beta-beryllium nitride | ML-r²SCAN | bulk modulus B0: 224 GPa